Q: What does ML-DFT (r2SCAN) give for GaTi5Al6 [Immm]?
A: The dip position in the reflection spectrum is 454 nm.

Task: estimate the ML-DFT (r2SCAN) result for orthorhombic Rh2CuP3 [Fmmm, #69].
Answer: dip position in the reflection spectrum 531 nm

Q: What does ML-DFT (r2SCAN) give for trigonal CaMgSi2Al2 [P-3m1, #164]?
A: The dip position in the reflection spectrum is 569 nm.

Q: What does ML-DFT (r2SCAN) give for tetragonal Y2ZrIr4Sn3 [P-4m2, #115]?
A: The dip position in the reflection spectrum is 616 nm.

Q: What does ML-DFT (r2SCAN) give for tetragonal SrAu5Tl [I-4m2, #119]?
A: The dip position in the reflection spectrum is 547 nm.

Task: estimate the ML-DFT (r2SCAN) result for NiPtSn [P21/m].
Answer: dip position in the reflection spectrum 448 nm

Q: What does ML-DFT (r2SCAN) give for orthorhombic Mn3AlIn3Rh7 [Cmmm, #65]?
A: The dip position in the reflection spectrum is 467 nm.

Q: What does ML-DFT (r2SCAN) give for tetragonal Sr2Ag3Sn4Ge [P-4m2, #115]?
A: The dip position in the reflection spectrum is 535 nm.

Q: What does ML-r2SCAN+rVV10 give for orthorhombic La3Pt2Sb3 [Cmcm, #63]?
A: The dip position in the reflection spectrum is 510 nm.

Task: estimate the ML-DFT (r2SCAN) result for cubic AlCo2Ni2Ir7 [Im-3m, #229].
Answer: dip position in the reflection spectrum 504 nm

Q: What does ML-DFT (r2SCAN) give for Hf3Sc5In4Ir4 [Fd-3m]?
A: The dip position in the reflection spectrum is 552 nm.

Q: What does ML-DFT (r2SCAN) give for Mn3AlSb3Mo3Au12 [F-43m]?
A: The dip position in the reflection spectrum is 546 nm.

Q: What does ML-DFT (r2SCAN) give for orthorhombic HfAlO [Pbam, #55]?
A: The dip position in the reflection spectrum is 547 nm.

Q: What does ML-DFT (r2SCAN) give for tetragonal CaHfIr [P4/nmm, #129]?
A: The dip position in the reflection spectrum is 428 nm.

Q: What does ML-DFT (r2SCAN) give for orthorhombic BaTbNi3Sb2N2 [Fddd, #70]?
A: The dip position in the reflection spectrum is 487 nm.

Task: estimate the ML-DFT (r2SCAN) result for Ga2NiGeRu3Pt2S2 [Cmm2].
Answer: dip position in the reflection spectrum 518 nm

Task: estimate the ML-DFT (r2SCAN) result for tetragonal Ca5Pt2Bi [I4/mcm, #140].
Answer: dip position in the reflection spectrum 532 nm

Task: estimate the ML-DFT (r2SCAN) result for hexagonal Mg6PdSb2 [P-62m, #189].
Answer: dip position in the reflection spectrum 464 nm

Task: estimate the ML-DFT (r2SCAN) result for tetragonal La2Ir3MgZr4 [P-4m2, #115].
Answer: dip position in the reflection spectrum 487 nm

Task: estimate the ML-DFT (r2SCAN) result for hexagonal Mg3Zr6Cu12SiAs8 [P-62m, #189].
Answer: dip position in the reflection spectrum 521 nm

Q: What does ML-DFT (r2SCAN) give for tetragonal CoAgSn [P4/nmm, #129]?
A: The dip position in the reflection spectrum is 479 nm.

Task: estimate the ML-DFT (r2SCAN) result for monoclinic Sc6NSe5 [C2/m, #12].
Answer: dip position in the reflection spectrum 465 nm

Task: estimate the ML-DFT (r2SCAN) result for hexagonal CaNiPdGa [P-6m2, #187].
Answer: dip position in the reflection spectrum 563 nm

Task: estimate the ML-DFT (r2SCAN) result for FeCo2PdN [P4/mmm].
Answer: dip position in the reflection spectrum 460 nm

Task: estimate the ML-DFT (r2SCAN) result for orthorhombic Zr20Ga4B3Ru21 [Pmm2, #25].
Answer: dip position in the reflection spectrum 493 nm

Task: estimate the ML-DFT (r2SCAN) result for monoclinic Sc2Hf2N3 [C2/m, #12].
Answer: dip position in the reflection spectrum 551 nm

Task: estimate the ML-DFT (r2SCAN) result for ZrNiMgIn [F-43m].
Answer: dip position in the reflection spectrum 633 nm

Task: estimate the ML-DFT (r2SCAN) result for Hf2AuAl [P4/mmm].
Answer: dip position in the reflection spectrum 443 nm

Task: estimate the ML-DFT (r2SCAN) result for cubic Al4Co7Cd6 [Im-3m, #229].
Answer: dip position in the reflection spectrum 469 nm

Q: What does ML-DFT (r2SCAN) give for orthorhombic YbIrIn [Pnma, #62]?
A: The dip position in the reflection spectrum is 528 nm.

Task: estimate the ML-DFT (r2SCAN) result for hexagonal Ti3GaAs2 [P6_3/mmc, #194].
Answer: dip position in the reflection spectrum 461 nm

Task: estimate the ML-DFT (r2SCAN) result for orthorhombic Mn3Al [Immm, #71].
Answer: dip position in the reflection spectrum 489 nm